A fitted model's guesses (not simulated directly).

Rb2CuGe2BSe7 (space group R3m) / ML-r²SCAN+rVV10 / vibrational free energy (200 K) -1.9 meV/atom
Ca2Fe3As4 (space group C2/m) / ML-r2SCAN / vibrational free energy (200 K) 6.6 meV/atom
CaMg2P2 (space group P-3m1) / ML-r2SCAN / vibrational free energy (200 K) 29.8 meV/atom
ScSe (space group #225) / ML-r2SCAN / vibrational free energy (200 K) 2.9 meV/atom